AlAs0.3125Sb0.6875/Al0.5625Ga0.4375As0.4375Sb0.5625 on InP(110) by ML-HSE06 with spin–orbit coupling (remark: this method failed a lab check) -> conduction band offset ΔE_c (positive if lower in AlAs₀.₃₁₂₅Sb₀.₆₈₇₅) 0.20 eV
InP/AlSb heterojunction grown on GaSb(110) by ML-HSE06 with spin–orbit coupling (remark: this method failed a lab check) -> conduction band offset ΔE_c (positive if lower in InP) 1.14 eV
InAs₁₋ₓSbₓ (x = 0.125)/AlSb heterojunction grown on GaAs₀.₂₅Sb₀.₇₅(110) by ML-HSE06 with spin–orbit coupling (remark: this method failed a lab check) -> conduction band offset ΔE_c (positive if lower in InAs₀.₈₇₅Sb₀.₁₂₅) 1.04 eV
Si₁₋ₓGeₓ (x = 0.9375)/Ge heterojunction grown on Si(110) by ML-HSE06 with spin–orbit coupling (remark: this method failed a lab check) -> conduction band offset ΔE_c (positive if lower in Si₀.₀₆₂₅Ge₀.₉₃₇₅) -0.01 eV
Si₁₋ₓGeₓ (x = 0.75)/Si₁₋ₓGeₓ (x = 0.4375) heterojunction grown on GaAs(001) by ML-HSE06 with spin–orbit coupling (remark: this method failed a lab check) -> conduction band offset ΔE_c (positive if lower in Si₀.₂₅Ge₀.₇₅) -0.30 eV
AlAs₁₋ₓSbₓ (x = 0.25)/In₀.₁₂₅Al₀.₁₂₅Ga₀.₇₅As heterojunction grown on GaAs(001) by ML-HSE06 with spin–orbit coupling (remark: this method failed a lab check) -> conduction band offset ΔE_c (positive if lower in AlAs₀.₇₅Sb₀.₂₅) -0.06 eV
In₀.₂₅Al₀.₆₂₅Ga₀.₁₂₅Sb/ZnₓMg₁₋ₓSe (x = 0.3125) heterojunction grown on InP(001) by ML-HSE06 with spin–orbit coupling (remark: this method failed a lab check) -> conduction band offset ΔE_c (positive if lower in In₀.₂₅Al₀.₆₂₅Ga₀.₁₂₅Sb) -0.17 eV
In₀.₈₇₅Ga₀.₁₂₅As₀.₁₂₅P₀.₈₇₅/CdS₁₋ₓSeₓ (x = 0.25) heterojunction grown on GaAs(001) by ML-HSE06 with spin–orbit coupling (remark: this method failed a lab check) -> conduction band offset ΔE_c (positive if lower in In₀.₈₇₅Ga₀.₁₂₅As₀.₁₂₅P₀.₈₇₅) -0.37 eV
In₀.₀₆₂₅Al₀.₇₅Ga₀.₁₈₇₅Sb/GaSb heterojunction grown on ZnTe(001) by ML-HSE06 with spin–orbit coupling (remark: this method failed a lab check) -> conduction band offset ΔE_c (positive if lower in In₀.₀₆₂₅Al₀.₇₅Ga₀.₁₈₇₅Sb) -0.34 eV
In0.9375Al0.0625As0.5625P0.4375/In0.125Ga0.875As0.8125Sb0.1875 on InP(001) by ML-HSE06 with spin–orbit coupling (remark: this method failed a lab check) -> conduction band offset ΔE_c (positive if lower in In₀.₉₃₇₅Al₀.₀₆₂₅As₀.₅₆₂₅P₀.₄₃₇₅) 0.04 eV
In0.875Ga0.125As/InP on GaSb(001) by ML-HSE06 with spin–orbit coupling (remark: this method failed a lab check) -> conduction band offset ΔE_c (positive if lower in In₀.₈₇₅Ga₀.₁₂₅As) 0.48 eV
ZnSe₁₋ₓTeₓ (x = 0.6875)/Hg₀.₃₇₅Zn₀.₂₅Cd₀.₃₇₅S₀.₇₅Te₀.₂₅ heterojunction grown on In₀.₂₅Al₀.₇₅As(001) by ML-HSE06 with spin–orbit coupling (remark: this method failed a lab check) -> conduction band offset ΔE_c (positive if lower in ZnSe₀.₃₁₂₅Te₀.₆₈₇₅) -1.34 eV
AlAs/In₀.₂₅Al₀.₂₅Ga₀.₅P₀.₅₆₂₅Sb₀.₄₃₇₅ heterojunction grown on InP(001) by ML-HSE06 with spin–orbit coupling (remark: this method failed a lab check) -> conduction band offset ΔE_c (positive if lower in AlAs) 0.26 eV
GaAs/ZnS₁₋ₓTeₓ (x = 0.5625) heterojunction grown on Ge(110) by ML-HSE06 with spin–orbit coupling (remark: this method failed a lab check) -> conduction band offset ΔE_c (positive if lower in GaAs) 0.44 eV
In₀.₇₅Al₀.₂₅As₀.₆₂₅P₀.₃₇₅/In₀.₁₈₇₅Al₀.₈₁₂₅As₀.₂₅Sb₀.₇₅ heterojunction grown on GaAs₀.₀₆₂₅Sb₀.₉₃₇₅(001) by ML-HSE06 with spin–orbit coupling (remark: this method failed a lab check) -> conduction band offset ΔE_c (positive if lower in In₀.₇₅Al₀.₂₅As₀.₆₂₅P₀.₃₇₅) 0.88 eV
InₓGa₁₋ₓAs (x = 0.25)/InₓGa₁₋ₓP (x = 0.875) heterojunction grown on InP(110) by ML-HSE06 with spin–orbit coupling (remark: this method failed a lab check) -> conduction band offset ΔE_c (positive if lower in In₀.₂₅Ga₀.₇₅As) 0.31 eV
Al0.8125Ga0.1875Sb/InP0.4375Sb0.5625 on InP(001) by ML-HSE06 with spin–orbit coupling (remark: this method failed a lab check) -> conduction band offset ΔE_c (positive if lower in Al₀.₈₁₂₅Ga₀.₁₈₇₅Sb) -0.52 eV
ZnTe/In0.5Al0.5As0.5Sb0.5 on GaSb(001) by ML-HSE06 with spin–orbit coupling (remark: this method failed a lab check) -> conduction band offset ΔE_c (positive if lower in ZnTe) -0.66 eV
InₓGa₁₋ₓAs (x = 0.5625)/In₀.₄₃₇₅Al₀.₅₆₂₅As₀.₁₂₅Sb₀.₈₇₅ heterojunction grown on InAs(001) by ML-HSE06 with spin–orbit coupling (remark: this method failed a lab check) -> conduction band offset ΔE_c (positive if lower in In₀.₅₆₂₅Ga₀.₄₃₇₅As) 1.21 eV
InₓGa₁₋ₓP (x = 0.25)/In₀.₀₆₂₅Al₀.₃₇₅Ga₀.₅₆₂₅As heterojunction grown on GaP(001) by ML-HSE06 with spin–orbit coupling (remark: this method failed a lab check) -> conduction band offset ΔE_c (positive if lower in In₀.₂₅Ga₀.₇₅P) -0.11 eV
CdSe/InₓAl₁₋ₓSb (x = 0.625) heterojunction grown on GaSb(110) by ML-HSE06 with spin–orbit coupling (remark: this method failed a lab check) -> conduction band offset ΔE_c (positive if lower in CdSe) 0.94 eV
Al0.5Ga0.5N/In0.1875Al0.625Ga0.1875N on GaN(0001) by ML-HSE06 with spin–orbit coupling (remark: this method failed a lab check) -> conduction band offset ΔE_c (positive if lower in Al₀.₅Ga₀.₅N) -0.44 eV
Ge₁₋ₓSnₓ (x = 0.09375)/InAs heterojunction grown on AlAs₀.₈₁₂₅Sb₀.₁₈₇₅(001) by ML-HSE06 with spin–orbit coupling (remark: this method failed a lab check) -> conduction band offset ΔE_c (positive if lower in Ge₀.₉₀₆₂₅Sn₀.₀₉₃₇₅) -0.37 eV
MgS₁₋ₓSeₓ (x = 0.125)/Al₀.₉₃₇₅Ga₀.₀₆₂₅As₀.₆₈₇₅Sb₀.₃₁₂₅ heterojunction grown on InAs₀.₂₅P₀.₇₅(001) by ML-HSE06 with spin–orbit coupling (remark: this method failed a lab check) -> conduction band offset ΔE_c (positive if lower in MgS₀.₈₇₅Se₀.₁₂₅) -0.13 eV
InₓGa₁₋ₓAs (x = 0.5)/In₀.₇₅Al₀.₂₅As₀.₉₃₇₅P₀.₀₆₂₅ heterojunction grown on GaAs(001) by ML-HSE06 with spin–orbit coupling (remark: this method failed a lab check) -> conduction band offset ΔE_c (positive if lower in In₀.₅Ga₀.₅As) 0.15 eV
InₓGa₁₋ₓP (x = 0.8125)/In₀.₂₅Ga₀.₇₅As₀.₂₅Sb₀.₇₅ heterojunction grown on GaAs(001) by ML-HSE06 with spin–orbit coupling (remark: this method failed a lab check) -> conduction band offset ΔE_c (positive if lower in In₀.₈₁₂₅Ga₀.₁₈₇₅P) 0.07 eV
GaAs/InₓAl₁₋ₓP (x = 0.375) heterojunction grown on InP(110) by ML-HSE06 with spin–orbit coupling (remark: this method failed a lab check) -> conduction band offset ΔE_c (positive if lower in GaAs) 0.52 eV
Si₁₋ₓGeₓ (x = 0.0625)/GaSb heterojunction grown on InP(001) by ML-HSE06 with spin–orbit coupling (remark: this method failed a lab check) -> conduction band offset ΔE_c (positive if lower in Si₀.₉₃₇₅Ge₀.₀₆₂₅) 0.95 eV
Ge/Al0.625Ga0.375As on GaAs(001) by ML-HSE06 with spin–orbit coupling (remark: this method failed a lab check) -> conduction band offset ΔE_c (positive if lower in Ge) 0.21 eV
InₓAl₁₋ₓAs (x = 0.375)/Ge heterojunction grown on Ge(001) by ML-HSE06 with spin–orbit coupling (remark: this method failed a lab check) -> conduction band offset ΔE_c (positive if lower in In₀.₃₇₅Al₀.₆₂₅As) -0.22 eV
Al₀.₃₇₅Ga₀.₆₂₅As₀.₀₆₂₅Sb₀.₉₃₇₅/In₀.₅Ga₀.₅As₀.₆₈₇₅Sb₀.₃₁₂₅ heterojunction grown on InP(001) by ML-HSE06 with spin–orbit coupling (remark: this method failed a lab check) -> conduction band offset ΔE_c (positive if lower in Al₀.₃₇₅Ga₀.₆₂₅As₀.₀₆₂₅Sb₀.₉₃₇₅) -0.81 eV
In0.3125Al0.375Ga0.3125As/InP on GaAs(001) by ML-HSE06 with spin–orbit coupling (remark: this method failed a lab check) -> conduction band offset ΔE_c (positive if lower in In₀.₃₁₂₅Al₀.₃₇₅Ga₀.₃₁₂₅As) -0.24 eV